Surrogate-model predictions for real and hypothetical materials

crystal & symmetry & system & method & remark & result \\
\hline
InGaAs (In fraction 0.625)/InP (substrate: In$_{0.875}$Al$_{0.125}$As(001)) & - & - & ML-HSE06 + SOC & this method failed a lab check & barrier height for holes going from In$_{0.625}$Ga$_{0.375}$As to InP 0.37 eV \\
cubic VReFeSi & F$\bar{4}$3m & - & ML-r2SCAN & - & ΔE$_f$ -0.36 eV atom⁻¹ \\
triclinic BaLa$_5$Fe$_5$O$_{16}$ & P$\bar{1}$ & - & ML-r2SCAN & - & ΔE$_f$ -2.82 eV atom⁻¹ \\
tetragonal YbAg$_2$ & I4/mmm & (101)-oriented surface & ML-r2SCAN & - & specific surface energy 1.10 J/m² \\
monoclinic Pb$_3$GeO$_5$ & P2$_1$ & La-for-Pb substitution & ML-DD-RSH-CAM & further charges may be stable & E(+/0) - E$_{VBM}$ 3.93 eV \\
hexagonal Ti & P6$_3$/mmc & dilute limit of Co doping & ML-r2SCAN & - & E$_{sol}$ relative to the pure solute element 0.61 eV \\
Rh$_2$P contact on Ge (111) & - & - & ML-r2SCAN & - & specific interfacial energy 0.65 J/m² \\
SnSb$_2$Te$_4$ (0001) with an Ag$_3$Sn (001) overlayer & - & - & ML-r²SCAN+rVV10 with HSE06 band edges & this method failed a lab check & n-type Schottky barrier -0.22 eV \\
I41/amd Mo2N(100) on P-4m2 HgCdTe2(100) [zincblende (110)] & - & - & ML-r²SCAN+rVV10 with HSE06 band edges & this method failed a lab check & n-type Schottky barrier -0.37 eV \\
PdAsSe in bilayer form & - & - & ML-r²SCAN+rVV10 & this method failed a lab check & separation energy per unit area 0.461 J/m² \\
amorphous Hf66Ti34 oxynitride with 45% N & - & - & ML-r2SCAN & a learned potential made the glass & DC dielectric constant 27.6 \\
Pnma BaCO3(100) on P63/mmc CuAlO2(11-20) & - & - & ML-r²SCAN+rVV10 with HSE06 band edges & - & barrier height for holes going from BaCO$_3$ to CuAlO$_2$ -2.27 eV \\
InGaAs (In fraction 0.9375)/GaAsP (P fraction 0.875) (substrate: GaAs(001)) & - & - & ML-HSE06 + SOC & this method failed a lab check & barrier height for electrons going from In$_{0.9375}$Ga$_{0.0625}$As to GaAs$_{0.125}$P$_{0.875}$ 0.70 eV \\
monoclinic HfSnO$_4$ & P2/c & - & ML-HSE06 & - & high-frequency dielectric constant ε$_∞$ 4.01 \\
triclinic Ca$_3$Te$_4$O$_{11}$ & P$\bar{1}$ & - & ML-r2SCAN & - & static relative permittivity 14.0 \\
AlGaP (Al fraction 0.3125)/GaAs (substrate: GaAs(001)) & - & - & ML-HSE06 + SOC & this method failed a lab check & barrier height for electrons going from Al$_{0.3125}$Ga$_{0.6875}$P to GaAs 0.04 eV \\
tetragonal Ga$_2$VAl & P4/mmm & - & ML-r2SCAN & - & estimated band gap E$_g$ 0.00 eV \\
GaAs0.875Sb0.125/Al0.625Ga0.375As0.5Sb0.5 on In0.25Al0.75As(001) & - & - & ML-HSE06 + SOC & this method failed a lab check & barrier height for electrons going from GaAs$_{0.875}$Sb$_{0.125}$ to Al$_{0.625}$Ga$_{0.375}$As$_{0.5}$Sb$_{0.5}$ 0.57 eV \\
monoclinic Li$_7$Ti$_8$Al$_7$PbO$_{31}$ & P2$_1$ & - & ML-r²SCAN+U & - & CBM effective mass 6.3 m_e \\
Yb3Ge5 on GaSb(110) & - & - & ML-r2SCAN & - & specific interfacial energy 0.25 J/m² \\
tetragonal PbTiO$_3$ (100) on top of CaPtF$_6$ (11$\bar{2}$0) & - & - & ML-r²SCAN+rVV10 & this method failed a lab check & work of separation per unit area 0.97 J/m² \\
orthorhombic Hf$_3$Rh$_4$Mn$_4$ & Immm & (100)-oriented surface & ML-r2SCAN & - & specific surface energy 2.06 J/m² \\
orthorhombic Li$_8$Sb$_2$Te & Immm & temperature: 300 & ML-r2SCAN & - & r2SCAN-BTE orientationally averaged lattice thermal conductivity at 300 K in the isotopically pure limit 1.84 W m⁻¹ K⁻¹ \\
monoclinic FrLiMnSe$_2$ & Cc & - & ML-r²SCAN+rVV10 & - & CBM effective mass 1.34 m_e \\